Estimates for ideal, clean interfaces

When Pnma LaGaO3(100) on P63/mmc MoS2(0001) is calculated with ML-estimated r2SCAN+rVV10, the W_sep is 0.4 J/m^2.

When I4/mmm WSi2(110) on Pnma ZrPtGe(001) is calculated with ML-estimated r2SCAN+rVV10, the W_sep is 3.6 J/m^2.

When CuAu(110) [P4/mmm]/HoAs(100) [Fm-3m] is calculated with ML-estimated r2SCAN+rVV10, the W_sep is 1.7 J/m^2.

We ran ML-estimated r2SCAN+rVV10 on ThRh3(111) [Pm-3m]/AuSn(0001) [P6_3/mmc] and found that its W_sep is 2.8 J/m^2.